Machine-learning estimates for possibly hypothetical materials (not simulated directly):

Calculations on the (10-11) surface of LiAgS (R-3m) with ML-r²SCAN yield a VBM depth below vacuum of 4.51 eV. Calculations on the (11-1) surface of Cd5In2S8 (P-1) with ML-r2SCAN+rVV10 yield a VBM depth below vacuum of 6.30 eV. With ML-r²SCAN, we obtain for a (100) slab of cubic Mg₂O₈Si₃ (P4₃32) a VBM depth below vacuum of 6.52 eV. With ML-r2SCAN+U, we obtain for a (101̄) slab of monoclinic double perovskite MnO₆Sr₂Te a VBM depth below vacuum of 4.85 eV. Calculations on a (12̄0) slab of triclinic Ca₄Fe₉O₁₇ (P1) with ML-r2SCAN+U yield a VBM depth below vacuum of 4.61 eV. With ML-r²SCAN, we obtain for a (010) slab of orthorhombic dicalcium cuprate (Ca₂CuO₃) (Immm) a VBM depth below vacuum of 3.95 eV. Calculations on the (001) surface of Al2HfO5 (I41/amd) with ML-r²SCAN yield a VBM depth below vacuum of 6.95 eV. With ML-r²SCAN, we obtain for the (001) surface of MgRh2SnO6 (Cmcm) a VBM depth below vacuum of 4.55 eV.